ML estimates.

Compound	Symmetry	Functional	Result
AlZn5Ga3Pt6	P2/m	ML-r2SCAN	plasma frequency 5.7 eV
Sc2Cr10AuN10	Pbcm	an ML model of the bands' velocities (r2SCAN, with PBEsol's spin-orbit correction)	plasma energy ħω_p (r2SCAN) 1.6 eV
V4CAs2	Pbam	ML-r2SCAN	plasma frequency 2.3 eV
La2AgCu3Sn4	P-4m2	ML-r2SCAN	plasma frequency 4.3 eV
LaSc2Mg9	Amm2	ML-r2SCAN	plasma frequency 3.0 eV
Li4EuIn	F-43m	ML-r2SCAN	plasma frequency 1.9 eV
ErZnPt	P222_1	ML-r2SCAN	plasma frequency 3.8 eV
HfZrAuIn	P4mm	ML-r2SCAN	plasma frequency 4.6 eV
Ca2AlN	Cmcm	ML-r2SCAN, from the Fermi surface	average plasma frequency ω_p 3.0 eV
La7Rh2Ge2	Imm2	ML-r2SCAN	plasma frequency 1.6 eV
Cu2AgAu2	P4_2/mbc	ML-r2SCAN	plasma frequency 7.5 eV
Y2GaGe2	Immm	ML-r2SCAN	plasma frequency 4.3 eV